Estimated by a model fitted to DFT

{"formula": "rutile titanium(IV) oxide", "case": "pair made of an Ag dopant on a Ti site and a missing O atom", "xc": "surrogate HSE", "binding energy (positive if they attract) (Ag_Ti(0) + v_O(+2) → Ag_Ti–v_O(+2)) [eV]": 0.64}
{"formula": "diamond cubic elemental silicon", "case": "pair made of a Be interstitial defect and a Mn interstitial defect", "xc": "ML-HSE", "remark": "shallow levels aren't counted", "transition level below conduction band (+2/+1) [eV]": 1.01}
{"formula": "alpha-SnO", "sg": "P4/nmm", "case": "interstitial Cl next to interstitial Li", "xc": "ML-predicted HSE", "binding energy (positive if they attract) (Cl_i(-1) + Li_i(+1) → Cl_i–Li_i(0)) [eV]": 0.65}
{"formula": "sapphire (aluminum(III) oxide)", "case": "pair made of a C dopant on an Al site and a Sr dopant on an Al site", "xc": "ML-HSE", "binding energy (positive if they attract) (C_Al(0) + Sr_Al(-1) → C_Al–Sr_Al(-1)) [eV]": 0.89}
{"formula": "wurtzite ZnO", "sg": "P63mc", "case": "Ga on Zn's site next to interstitial Mn", "xc": "ML-predicted HSE", "remark": "shallow levels aren't counted", "transition level above valence band (+2/+1) [eV]": 1.54}
{"formula": "cubic diindium trioxide", "case": "pair made of a C dopant on an O site and a Sc dopant on an In site", "xc": "ML-HSE", "binding energy (positive if they attract) (Fermi level at the conduction band's bottom) [eV]": 0.21}
{"formula": "monoclinic zirconium(IV) oxide", "case": "pair made of a Nb dopant on a Zr site and a Zr self-interstitial", "xc": "surrogate HSE", "binding energy (positive if they attract) (Nb_Zr(-1) + Zr_i(+1) → Nb_Zr–Zr_i(0)) [eV]": 1.17}
{"formula": "m-hafnium(IV) oxide", "case": "pair made of an As dopant on a Hf site and a Be dopant on a Hf site", "xc": "ML-estimated HSE", "binding energy (positive if they attract) (As_Hf(+1) + Be_Hf(-2) → As_Hf–Be_Hf(-1)) [eV]": 0.97}